Estimates, from a fitted model

For each compound: ML-estimated band gap [eV]; ML-estimated Debye temperature Θ_D [kelvin]; ML-estimated average atomic volume [Å^3]; ML-estimated formation enthalpy [eV/atom]
CuMnBiO₆ (space group P-31c) is 0.98 388 11.14 -1.14
Cs₂RbTiCl₆ is 2.17 159 31.9 -2.21
PtAg₂SnS₄ is 1.33 191 21.8 -0.35
Gd₂Zr₂S₂O₅ is 3.21 411 16.06 -3.42
Mn₀.₁Zn₀.₉SiN₂ is 4.02 708 10.59 -1.01
Cu₃F₃BiS₃ is 1.14 231 16.47 -1.02
Ag₂Cr₂S₅Si is 1.45 268 18.49 -0.68
CsPrCuRe₂O₁₀ is 2.00 250 16.52 -2.09
SrGd₂NiO₅ is 2.60 366 13.42 -3.04
Cd₀.₇₉Zn₀.₂₁O is 2.50 355 12.38 -1.41
Ca0.2Zn1.8V2O7 is 2.57 409 13.05 -2.25
Ti₆Cu₆H₁₂O₂₄ is 2.78 491 9.37 -1.85
SrYAgTe3 (space group P21/m) is 1.47 184 30.5 -1.36
Cs₀.₈K₀.₂SmO₂ is 4.56 297 19.27 -2.93
Ba₃Pr₆Mn₃SnS₁₆ is 1.70 259 23.8 -1.97
BaNa0.97Tl0.03SbS3 is 2.29 207 27.1 -1.30
YPSe₃S is 2.17 218 25.3 -1.05
Cs₃CrP₂O₈ is 3.32 288 17.37 -2.54
Ge₂Y₂S₅ is 1.91 295 22.4 -1.44
TmGa3(BO3)4 is 6.06 595 9.43 -2.71
SrFeSeF is 1.71 269 18.65 -2.24
Zn₀.₈₄Be₀.₀₄Mg₀.₀₆Sr₀.₀₆Te is 2.28 215 28.7 -0.67
K₃Ga₂As₃ (space group Cmce) is 1.20 206 28.6 -0.55
CsFe₁.₉₉Mn₀.₀₁Se₃ is 0.64 164 27.9 -0.75
MgY2NiO5 is 3.02 500 11.47 -3.09
LaIr₄In₂Ge₄ is 0.21 283 18.70 -0.59
CaGa₂P₂O₈F₂ is 6.36 521 11.58 -2.81
RbB₄IO₆ is 5.31 317 16.50 -2.41
Cu₃Sb₆ISe₁₀ is 0.98 181 26.2 -0.26
Re₂SO₆ is 1.71 338 12.80 -1.44
Na₂Ag₄Ge₂Te₆S is 1.05 142 28.4 -0.33
MgCd4I4Cl6 is 4.04 151 29.8 -1.20